Output of a DFT surrogate for known or invented materials.

[an ML model of a learned potential] amorphous Ga0.92Al0.08OxNy (N/(N+O) = 0.24): density = 4.29 g/cm³
[ML-r²SCAN+rVV10] orthorhombic YFeO3(001) with a cubic CoSi2(110) overlayer (remark: this method failed a lab check): work of separation = 2.23 J/m²